Approximate values from a learned model for real and hypothetical materials.

| Compound | Method | Remark | Ideal work of separation (W_sep) [J/m²] |
|---|---|---|---|
| AlInAs₂(001) [zincblende (100)] deposited on CuInO₂(01-12) | ML-r2SCAN+rVV10 | this method failed a lab check | 0.9 |
| ZrB₂(10-11) deposited on Ti₃Al(0001) | ML-r2SCAN+rVV10 | this method failed a lab check | 4.2 |
| R-3m GaGeTe(0001) on P63/mmc GaSe(0001) | ML-r2SCAN+rVV10 | this method failed a lab check | 0.2 |
| P21 HfZrO4(001) [ferroelectric hafnia (100)] on Pnma Cs2S(001) | ML-r2SCAN+rVV10 | this method failed a lab check | 0.8 |
| CuS₂(100) deposited on Nb₃Te(110) | ML-r2SCAN+rVV10 | this method failed a lab check | 4.5 |
| B₆O(01-12) deposited on ZrS₃(001) | ML-r2SCAN+rVV10 | this method failed a lab check | 1.5 |
| GaAs(110) deposited on PdP₂O₆(210) | ML-r2SCAN+rVV10 | this method failed a lab check | 1.1 |
| BaAg₅(10-10) deposited on YMg(100) | ML-r2SCAN+rVV10 | this method failed a lab check | 2.3 |
| Fm-3m Al(100) on P42/mnm SnO2(110) | ML-r2SCAN+rVV10 | this method failed a lab check | 2.0 |
| Pnma NdScO3(101) on Fm-3m CrN(100) | ML-r2SCAN+rVV10 | this method failed a lab check | 1.9 |
| TiC(100) deposited on RbI(100) | ML-r2SCAN+rVV10 | this method failed a lab check | 0.3 |
| Ru₂Si(001) deposited on CdGeO₃(001) (Pnma) | ML-r2SCAN+rVV10 | this method failed a lab check | 2.0 |
| Nb(100) deposited on Ge₂ON₂(110) | ML-r2SCAN+rVV10 | this method failed a lab check | 3.5 |
| MoSi₂(110) deposited on AlN(10-10) | ML-r2SCAN+rVV10 | this method failed a lab check | 2.0 |
| TeO₃(01-12) deposited on Si₂N₂O(100) | ML-r2SCAN+rVV10 | this method failed a lab check | 4.0 |
| PrAlO₃(11-20) deposited on cubic GeTe(100), coincidence cell 3 | ML-r2SCAN+rVV10 | this method failed a lab check | 0.6 |
| F-43m AlSb(110) on P31c Si3N4(10-10) | ML-r2SCAN+rVV10 | this method failed a lab check | 1.8 |
| Cu₁₅Si₄(100) deposited on NaCl(100) | ML-r2SCAN+rVV10 | this method failed a lab check | 0.4 |
| P-31m BaSb2O6(10-12) on I-42d CuInSe2(110), fit 2 | ML-r2SCAN+rVV10 | this method failed a lab check | 0.8 |
| R-3 BiI3(0001) on C2/m NbTe2(20-1) | ML-r2SCAN+rVV10 | this method failed a lab check | 0.2 |
| Cmcm ZrSi2(010) on P63/mmc Mg(0001) | ML-r2SCAN+rVV10 | this method failed a lab check | 2.3 |
| LaPt₂(100) deposited on Gd₃NbO₇(010) | ML-r2SCAN+rVV10 | this method failed a lab check | 1.8 |
| FeP₂(010) deposited on cubic ZnS(111)B, coincidence cell 2 | ML-r2SCAN+rVV10 | this method failed a lab check | 1.0 |
| AlPO₄(0001) deposited on rhombohedral Ga₂O₃(01-12) | ML-r2SCAN+rVV10 | this method failed a lab check | 2.0 |
| TiW(100) [bcc (100)] deposited on InGaSb₂(100) [zincblende (110)] | ML-r2SCAN+rVV10 | this method failed a lab check | 2.5 |
| MgBe₂N₂(0001) deposited on SnO₂(110) | ML-r2SCAN+rVV10 | this method failed a lab check | 1.0 |
| Cmce LaOS(110) on Imma SiB3(110) | ML-r2SCAN+rVV10 | this method failed a lab check | 1.8 |
| ZnO(11-20) deposited on Bi₂Te₂Se(0001) | ML-r2SCAN+rVV10 | this method failed a lab check | 0.4 |
| NdB₆(111) deposited on La₂Si₂O₇(001), coincidence cell 2 | ML-r2SCAN+rVV10 | this method failed a lab check | 1.0 |
| P-3m1 HfS2(0001) on R-3 NaBiO3(0001) | ML-r2SCAN+rVV10 | this method failed a lab check | 0.2 |
| AuSn(10-11) deposited on LaCuO₂(01-12) | ML-r2SCAN+rVV10 | this method failed a lab check | 0.9 |
| Zn₂SnO₄(101) [spinel (111)] deposited on AlP(110) | ML-r2SCAN+rVV10 | this method failed a lab check | 1.5 |